# Neural-network predictions for possibly hypothetical materials

amorphous Si25S29Se46 / ML-r2SCAN+rVV10 (remark: a learned potential made the glass) / elastic modulus 11.2 GPa
Lu3O (C2/m), (201) surface / ML-DFT-r2SCAN / surface energy 1.17 J/m^2
Al0.75Ga0.25As/In0.5Al0.5As0.25P0.75 on In0.625Ga0.375P(001) / ML-HSE06 with spin–orbit coupling (remark: this method failed a lab check) / valence band offset Ev(Al0.75Ga0.25As) − Ev(In0.5Al0.5As0.25P0.75) 0.22 eV
Pu2MgBa3O9 (20-21) (P-3m1, No. 164) / ML-DFT-r2SCAN / ionization energy 3.82 eV
Ge3As2Si (C2/m, No. 12) / ML-r2SCAN+rVV10, quasi-harmonic to first order / αV/3 at room temperature (r2SCAN) 5.8 ×10⁻⁶ K⁻¹
MnTe2 bilayer / ML-r2SCAN+rVV10 (remark: this method failed a lab check) / work of separation W_sep 0.384 J/m^2
a-Al16O24Te60 / ML-r2SCAN+rVV10 (remark: a learned potential made the glass) / ρ 5.02 g/cm^3
Co8Mo6V (100) (P1, No. 1) / ML-RPBE / energy of carbon adsorption with the revised Perdew–Burke–Ernzerhof (RPBE) functional 1.15 eV
platinum (Pt), isolated Pd solute atom / ML-DFT-r2SCAN / solution energy relative to the elemental solute -0.21 eV
BaInNb2N5 (Pna21) / ML-r2SCAN+rVV10 / estimated bandgap energy 2.38 eV
cuprite Cu2O (111)/trigonal AgScSe2 (10-10) / ML-r2SCAN+rVV10 with HSE06 band edges / valence band offset Ev(Cu2O) − Ev(AgScSe2) -0.32 eV
ZnS (Fm-3m), S migration by the interstitial mechanism, path: the easiest / ML-HSE06 on a learned potential's paths / migration energy barrier 0.33 eV